Estimates, from a fitted model

For each compound: ML-estimated static dielectric constant; ML-estimated bandgap [electron-volts]; ML-estimated enthalpy of formation [eV per atom]; ML-estimated microhardness [GPa]; ML-estimated Debye temperature θ_D [K]
Li3PH6O7 5.7 7.02 -1.77 1.2 480
SrCaGa4O8 10.2 4.82 -2.60 6.9 410
Ca4LuB3O10 10.2 6.38 -3.29 6.6 490
SmTiNbO6 33.5 3.54 -3.35 7.0 480
KMnH3 8.6 2.72 -0.20 2.1 380
Sr9Yb6Ga4Te3S21 12.8 2.20 -1.97 3.3 250
KYO2 (Ibam) 11.9 6.07 -3.09 3.8 460
Cs2Te0.99S0.01 (Fm-3m) 6.7 3.36 -1.24 0.38 99
Hf3PbO8 20.1 3.48 -3.10 9 380
PbTi0.52Sn0.48O3 799 3.22 -2.08 4.2 310
BeAlGeO4(OH) 7.1 6.38 -2.52 11 710
Bi0.15Y0.85VO4 14.0 3.25 -3.00 6.3 430
Ca4SbFeO8 15.4 2.29 -2.70 7.3 530
Ca2MgMoO6 19.7 2.75 -2.89 9 570
LiSbSeO5 (P21/c) 8.6 4.21 -1.54 3.4 350
K2Ga2GeCl12 5.4 4.65 -1.54 1.1 170
Pt2ClF11 3.97 2.70 -1.26 2.1 180
Ca0.68Sr0.32WO4 10.3 4.71 -2.79 4.3 330
Na5Gd(WO4)4 8.9 4.09 -2.46 3.9 330
K2Mn3PtCl10 6.5 2.90 -1.57 1.0 180
SrCaGe4N4O4 10.5 3.87 -1.48 8 440
TaAlSiGeO8 9.3 5.26 -2.88 14 550
C6Br6 4.06 3.58 0.10 1.3 170
Sr0.9Ca0.1CuO2 13.9 1.32 -1.94 5.7 430
Ca4NdLa3O10 25.0 5.19 -3.52 6.5 420
Ge0.4O7Si1.6Sr2Zn 8.5 5.89 -3.02 6.6 460
Zn4YB3O10 (Cm) 9.2 3.94 -2.50 7.5 470
BGa3N4 10.2 3.99 -0.78 19 710
Ba4YB3O10 11.7 5.54 -3.22 5.2 350
Zn0.98La0.02S 8.7 3.60 -1.07 2.0 330
MnH6C2S2O6 5.8 4.37 -1.07 1.2 320
Er2S3O9 7.3 5.32 -2.38 3.3 280